Machine-learning estimates, not calculations

Within ML-predicted r2SCAN+rVV10, Fm-3m La(111) on Pm-3m ThRh3(111) is found to have a work of separation of 3.24 J/m².
Within ML-predicted r2SCAN+rVV10, Fddd TiSi2(010) on Pnnm CaBr2(110) (remark: this method failed a lab check: work of separation) is found to have a work of separation of 0.48 J/m².
Within ML-predicted r2SCAN+rVV10, BaSrTi2O6(110) [I4mm] [perovskite (100)] grown on BaTe(100) [Fm-3m] is found to have a work of separation of 0.65 J/m².
Within ML-predicted r2SCAN+rVV10, MgO(100) [Fm-3m] grown on InN(10-10) [P63mc] is found to have a work of separation of 1.19 J/m².
Ti5Te4(100) [I4/m] grown on MgBr2(0001) [P-3m1] was studied in ML-predicted r2SCAN+rVV10 (remark: this method failed a lab check: work of separation), where its work of separation equals 0.14 J/m².
Ti3B4(001) [Immm] grown on AlN(11-20) [P63mc] was studied in ML-predicted r2SCAN+rVV10 (remark: this method failed a lab check: work of separation), where its work of separation equals 2.04 J/m².
Within ML-predicted r2SCAN+rVV10, LaPb3(100) [Pm-3m] grown on V3Ge(100) [Pm-3n] is found to have a work of separation of 2.6 J/m².
AgMg(110)/BaWO4(101) (scheelite type) was studied in ML-predicted r2SCAN+rVV10 (remark: this method failed a lab check: a work of adhesion's change between two substrates), where its work of separation equals 0.47 J/m².
Na(110) [Im-3m] grown on Co2FeGa(100) [Fm-3m] was studied in ML-predicted r2SCAN+rVV10, where its work of separation equals 1.6 J/m².
KZnF3(100) [Pm-3m] grown on Sb2Se3(100) [Pnma] was studied in ML-predicted r2SCAN+rVV10, where its work of separation equals 0.34 J/m².
Within ML-predicted r2SCAN+rVV10, Pm-3m Ni3Si(111) on I41/a SrAu2O4(110) (remark: this method failed a lab check: work of separation) is found to have a work of separation of 3.29 J/m².
Within ML-predicted r2SCAN+rVV10, Sn(101) [I41/amd] grown on TbPO4(100) [I41/amd] (remark: this method failed a lab check: work of separation) is found to have a work of separation of 0.46 J/m².